{"formula": "Ag₃Ga₃P₆Sn₂", "sg": "I4̄3m", "case": "silver vacancy", "xc": "ML-r2SCAN with HSE06 band edges", "remark": "further charges may be stable", "(0/-) thermodynamic transition level above the valence band edge [eV]": 0.03}
{"formula": "GaIn₃O₆", "sg": "R3̄", "case": "substitutional nitrogen on the oxygen site", "xc": "ML-DFT-HSE06", "remark": "further charges may be stable", "(0/-) thermodynamic transition level above the valence band edge [eV]": 1.94}
{"formula": "Sr2MgGe2O7", "sg": "P-421m", "case": "N on O's site", "xc": "ML-DFT-HSE06", "remark": "further charges may be stable", "(0/-) thermodynamic transition level above the valence band edge [eV]": 2.37}
{"formula": "CdZn4Te4S", "sg": "Imm2", "case": "N on S's site", "xc": "ML-DFT-HSE06", "remark": "further charges may be stable", "(0/-) thermodynamic transition level above the valence band edge [eV]": 0.02}
{"formula": "gadolinium oxide chloride", "sg": "P4/nmm", "case": "chlorine vacancy", "xc": "ML-r2SCAN with HSE06 band edges", "remark": "further charges may be stable", "(0/-) thermodynamic transition level above the valence band edge [eV]": 5.34}
{"formula": "gadolinium oxysulphide", "sg": "P3̄m1", "case": "oxygen vacancy", "xc": "ML-DFT-HSE06", "remark": "further charges may be stable", "(0/-) thermodynamic transition level above the valence band edge [eV]": 3.94}
{"formula": "strontium tin oxide", "sg": "I4/mcm", "case": "substitutional iron on the tin site", "xc": "ML-r2SCAN with HSE06 band edges", "remark": "further charges may be stable", "(0/-) thermodynamic transition level above the valence band edge [eV]": 1.95}
{"formula": "aluminium antimonate", "sg": "P2₁/c", "case": "substitutional silver on the aluminum site", "xc": "ML-r2SCAN with HSE06 band edges", "remark": "further charges may be stable", "(0/-) thermodynamic transition level above the valence band edge [eV]": 2.31}
{"formula": "Al₂CdTe₄", "sg": "I4̄", "case": "tellurium on the aluminum site", "xc": "ML-DFT-HSE06", "remark": "further charges may be stable", "(0/-) thermodynamic transition level above the valence band edge [eV]": 1.35}
{"formula": "CuBi3P2Se2", "sg": "P-4m2", "case": "Cu vacancy", "xc": "ML-r2SCAN with HSE06 band edges", "remark": "further charges may be stable", "(0/-) thermodynamic transition level above the valence band edge [eV]": 0.01}
{"formula": "Mg₂O₈Sc₃Y", "sg": "Cmcm", "case": "substitutional calcium on the scandium site", "xc": "ML-DFT-HSE06", "remark": "further charges may be stable", "(0/-) thermodynamic transition level above the valence band edge [eV]": 0.52}
{"formula": "O₈Si₃Ti", "sg": "Immm", "case": "substitutional aluminum on the titanium site", "xc": "ML-r2SCAN with HSE06 band edges", "remark": "further charges may be stable", "(0/-) thermodynamic transition level above the valence band edge [eV]": 0.91}
{"formula": "gallium orthotantalate", "sg": "Pmna", "case": "tantalum vacancy", "xc": "ML-r2SCAN with HSE06 band edges", "remark": "further charges may be stable", "(0/-) thermodynamic transition level above the valence band edge [eV]": 1.76}
{"formula": "AlGa₃P₄", "sg": "I4̄2m", "case": "substitutional magnesium on the aluminum site", "xc": "ML-DFT-HSE06", "remark": "further charges may be stable", "(0/-) thermodynamic transition level above the valence band edge [eV]": 0.04}
{"formula": "magnesium wolframate", "sg": "P2/c", "case": "substitutional nitrogen on the oxygen site", "xc": "ML-DFT-HSE06", "remark": "further charges may be stable", "(0/-) thermodynamic transition level above the valence band edge [eV]": 2.16}
{"formula": "Ba₂OS", "sg": "Pmmn", "case": "barium vacancy", "xc": "ML-DFT-HSE06", "remark": "further charges may be stable", "(0/-) thermodynamic transition level above the valence band edge [eV]": 0.61}
{"formula": "magnesium metaphosphate", "sg": "C2/c", "case": "substitutional lithium on the magnesium site", "xc": "ML-r2SCAN with HSE06 band edges", "remark": "further charges may be stable", "(0/-) thermodynamic transition level above the valence band edge [eV]": 2.09}
{"formula": "AgCuHgSe₄Si", "sg": "I4̄", "case": "substitutional carbon on the selenium site", "xc": "ML-r2SCAN with HSE06 band edges", "remark": "further charges may be stable", "(0/-) thermodynamic transition level above the valence band edge [eV]": 0.32}
{"formula": "NdYSc2O6", "sg": "R3", "case": "Mg on Sc's site", "xc": "ML-r2SCAN with HSE06 band edges", "remark": "further charges may be stable; 4f levels left out", "(0/-) thermodynamic transition level above the valence band edge [eV]": 0.97}
{"formula": "Ba₅SnTe₆", "sg": "C2/m", "case": "substitutional vanadium on the tin site", "xc": "ML-r2SCAN+rVV10 with HSE06 band edges", "remark": "further charges may be stable", "(0/-) thermodynamic transition level above the valence band edge [eV]": 1.92}
{"formula": "Ba3Al2F12", "sg": "Pnnm", "case": "V on Al's site", "xc": "ML-DFT-HSE06", "remark": "further charges may be stable", "(0/-) thermodynamic transition level above the valence band edge [eV]": 6.24}
{"formula": "C₇H₅AgN₂", "sg": "P2₁/c", "case": "hydrogen vacancy", "xc": "ML-DD-RSH-CAM", "remark": "further charges may be stable", "(0/-) thermodynamic transition level above the valence band edge [eV]": 3.61}
{"formula": "yttrium palladium bismuthide", "sg": "F4̄3m", "case": "substitutional germanium on the bismuth site", "xc": "ML-DD-RSH-CAM", "remark": "further charges may be stable", "(0/-) thermodynamic transition level above the valence band edge [eV]": 0.00}
{"formula": "Ga₂HfS₆Zn", "sg": "C2/m", "case": "hafnium on the gallium site", "xc": "ML-DFT-HSE06", "remark": "further charges may be stable", "(0/-) thermodynamic transition level above the valence band edge [eV]": 2.28}